Estimated by a model fitted to DFT

We ran estimated HSE on a pair made of Cr in an interstitial position and a Be substitutional in cubic diamond (C) and found that its binding energy of the complex (> 0 is attractive) for Be_C⁰ + Cr_i²⁺ ⇌ (Be_C–Cr_i)²⁺ is 4.22 eV.
When a pair made of Cu in an interstitial position and a substitutional F impurity at the O site in alpha-SnO (#129) is calculated with estimated HSE, the binding energy of the complex (> 0 is attractive) for EF at the CBM is -0.19 eV.
When a pair made of a substitutional Mg impurity at the Al site and a substitutional Ba impurity at the Al site in corundum (Al2O3) is calculated with ML-HSE (remark: shallow levels aren't counted), the (-/2-) double acceptor level above the valence band is 2.33 eV.
When Al on Zn's site next to interstitial N in InGaZnO4 (P2/m) (an ordered alloy) is calculated with ML-estimated HSE, the binding energy of the complex (> 0 is attractive) for Al_Zn⁺ + N_i⁰ ⇌ (Al_Zn–N_i)⁺ is 0.18 eV.
When a pair made of a substitutional Cu impurity at the Zr site and a substitutional Ca impurity at the Zr site in baddeleyite (ZrO2) is calculated with surrogate HSE (remark: shallow levels aren't counted), the (0/-) acceptor level above the valence band is 0.9 eV.
When a pair made of a substitutional Mn impurity at the Al site and a substitutional C impurity at the N site in w-AlN is calculated with ML-estimated HSE, the binding energy of the complex (> 0 is attractive) for neutral defects is 1.32 eV.
When a pair made of Mn in an interstitial position and Cr in an interstitial position in monoclinic HfO2 is calculated with ML-estimated HSE, the binding energy of the complex (> 0 is attractive) for Cr_i³⁺ + Mn_i⁴⁺ ⇌ (Cr_i–Mn_i)⁷⁺ is -1.86 eV.
We ran surrogate HSE on Te on Si's site next to interstitial Cu in diamond cubic Si (Fd-3m) and found that its binding energy of the complex (> 0 is attractive) for neutral defects is 0.61 eV.
When Al on Si's site next to Sn on Si's site in beta-Si3N4 (P63/m) is calculated with ML-predicted HSE (remark: shallow levels aren't counted), the (0/-) acceptor level above the valence band is 0.68 eV.
When a pair made of H in an interstitial position and a substitutional Zn impurity at the Ti site in rutile (TiO2) is calculated with ML-predicted HSE, the binding energy of the complex (> 0 is attractive) for Fermi level at the host's own trapped hole's level is 0.23 eV.
When a pair made of a Se self-interstitial and O in an interstitial position in zincblende ZnSe (#216) is calculated with estimated HSE (remark: shallow levels aren't counted), the (2+/+) double donor level above the valence band is 0.27 eV.
We ran ML-estimated HSE on a pair made of a missing Ge atom and a substitutional S impurity at the O site in α-quartz GeO2 and found that its binding energy of the complex (> 0 is attractive) for neutral defects is 4.75 eV.
When a pair made of a substitutional Mg impurity at the In site and a substitutional Be impurity at the In site in c-In2O3 is calculated with estimated HSE (remark: shallow levels aren't counted), the (0/-) acceptor level above the valence band is 1.49 eV.
When a pair made of a substitutional Ta impurity at the Mo site and a substitutional B impurity at the Mo site in 2H-MoS2 (#194) is calculated with ML-predicted HSE, the binding energy of the complex (> 0 is attractive) for B_Mo⁰ + Ta_Mo⁻ + h⁺ ⇌ (B_Mo–Ta_Mo)⁰ is 0.42 eV.
When a pair made of Be in an interstitial position and a substitutional F impurity at the O site in zircon-type HfSiO4 is calculated with ML-estimated HSE (remark: shallow levels aren't counted), the (+/-) transition level above the valence band is 5.62 eV.
When a pair made of a substitutional Y impurity at the B site and a substitutional C impurity at the B site in h-BN is calculated with ML-predicted HSE (remark: shallow levels aren't counted), the (+/0) donor level below the conduction band is 1.74 eV.